Estimates from a network trained on simulations for materials that may not exist (not simulated directly):

Task: estimate the ML-r2SCAN on a learned potential's paths result for Ti migration by the interstitial mechanism in CaTiS3 (P1) (charge: 2, path: the easiest).
Answer: migration barrier 1.10 eV

Q: What does ML-DFT-r2SCAN give for a film of Tc3Mo on a-ZrO2, with 7 O/nm² at the interface (remark: a learned potential made the glass; this method failed a lab check)?
A: The effective work function is 4.73 eV.